Estimated by a model fitted to DFT

Crystal	Theory	Remark	Result
Fm-3m Co2FeAl(110) on Cmce CoGe2(110)	ML-predicted r²SCAN+rVV10	-	work of interfacial separation 3.4 J/m2
film of cubic AlAs (100) on rock-salt MgO (100)	ML-predicted r²SCAN+rVV10	-	work of interfacial separation 0.9 J/m2
C2/m TaSb2(20-1) on P6/mmm LaCu2(0001)	ML-predicted r²SCAN+rVV10	-	work of interfacial separation 2.1 J/m2
film of tetragonal Ta2Si (112) on orthorhombic YSi (001)	ML-predicted r²SCAN+rVV10	-	work of interfacial separation 3 J/m2
Pm-3m NbO(110) on P4/nmm AgLaOS(001)	ML-predicted r²SCAN+rVV10	this method failed a lab check: work of separation	work of interfacial separation 2 J/m2
film of hexagonal TaB2 (0001) on zircon-type NbBO4 (110)	ML-predicted r²SCAN+rVV10	this method failed a lab check: work of separation	work of interfacial separation 3.1 J/m2
Rh (111) on an ilmenite-type ZnTiO3 (0001) substrate	ML-predicted r²SCAN+rVV10	this method failed a lab check: a work of adhesion's change between two substrates	work of separation (WoS) 1.4 J/m2
Cmcm CrB(111) on P4/mbm Hf3Si2(100)	ML-predicted r²SCAN+rVV10	-	work of interfacial separation 3.6 J/m2
Pm-3m MgAg(110) on Pnnm CrB4(001)	ML-predicted r²SCAN+rVV10	-	work of interfacial separation 2.6 J/m2
film of cubic Li2Se (111) on trigonal CaZn2As2 (0001)	ML-predicted r²SCAN+rVV10	-	work of interfacial separation 1 J/m2
C2/m BiSe2(100) on F-43m ZnTe(100)	ML-predicted r²SCAN+rVV10	-	work of interfacial separation 0.7 J/m2
Fd-3m LiGa(111) on Pm-3m RuAl(111)	ML-predicted r²SCAN+rVV10	-	work of interfacial separation 3.8 J/m2
R-3m NaHF2(11-20) on P-43m Cu3TaS4(110)	ML-predicted r²SCAN+rVV10	-	work of interfacial separation 0.5 J/m2
film of fcc Pd (110) on rhombohedral Ba3As2O8 (0001)	ML-predicted r²SCAN+rVV10	this method failed a lab check: work of separation	work of interfacial separation 0.7 J/m2
film of cubic TaC (100) on cubic TiC (100)	ML-predicted r²SCAN+rVV10	-	work of interfacial separation 4.3 J/m2
Pnma MoO3(100) on Cmce BaB2Se6(001)	ML-predicted r²SCAN+rVV10	-	work of interfacial separation 0.3 J/m2
film of hexagonal Y5Ge3 (0001) on bcc Ta (110)	ML-predicted r²SCAN+rVV10	-	work of interfacial separation 3 J/m2
film of tetragonal CsAgO (110) on monoclinic BiO2 (100)	ML-predicted r²SCAN+rVV10	-	work of interfacial separation 0.7 J/m2
F-43m ScNiSb(110) on Fm-3m CaF2(110)	ML-predicted r²SCAN+rVV10	-	work of interfacial separation 0.8 J/m2
film of rhombohedral NiS (10-11) on cubic LiZn (100)	ML-predicted r²SCAN+rVV10	-	work of interfacial separation 2.1 J/m2
film of monoclinic BaBiO3 (10-1) on hexagonal SrAs (10-10)	ML-predicted r²SCAN+rVV10	-	work of interfacial separation 2 J/m2
Fm-3m InTe(100) on I4/mmm PbF4(001)	ML-predicted r²SCAN+rVV10	this method failed a lab check: work of separation	work of interfacial separation 1.4 J/m2
CuAu (101) on a CrB-type TaB (101) substrate	ML-predicted r²SCAN+rVV10	this method has passed no lab check, and failed one on pairs that react	work of separation (WoS) 3.2 J/m2
film of β-Ta2N (0001) on monoclinic TaSb2 (001)	ML-predicted r²SCAN+rVV10	-	work of interfacial separation 4.4 J/m2